Surrogate-model predictions

Formula & Symmetry & Case & Functional & Remark & Result \\
\hline
SiC & - & diffusing Ti interstitials in the 0 charge state, 4H & ML-r2SCAN & - & rate-limiting migration barrier 2.64 eV \\
α-GaN & - & As_N-F_i complex & ML-estimated HSE06 & shallow levels aren't counted & transition level below conduction band (+3/+2) 2.94 eV \\
zinc-blende AlAs & F-43m & Li_Al-Mg_Al complex & ML-HSE06 & - & E_B (neutral) 0.25 eV \\
SnO & - & interstitial In in the +3 charge state, tetragonal & ML-estimated r2SCAN & - & diffusion barrier 0.81 eV \\
hexagonal La2O3 & - & C on La's site next to Y on La's site & estimated HSE06 & shallow levels aren't counted & +2/+1 thermodynamic level (from VBM) 0.68 eV \\
rutile GeO2 & - & boron at a germanium site paired with lanthanum at a germanium site & ML-HSE06 & shallow levels aren't counted & charge transition level (0/-1) below the conduction band minimum 2.62 eV \\
rock-salt MgO & - & C_O with a neighbouring V_O, q = +2 & surrogate r2SCAN & - & migration barrier 2.91 eV \\
cubic BN & - & nearest-neighbour configuration of O at a site normally held by N and one Na atom in an interstitial position & ML-HSE06 & - & charge-conserving binding energy for O_N(+1) + Na_i(+1) → O_N–Na_i(+2) -1.13 eV \\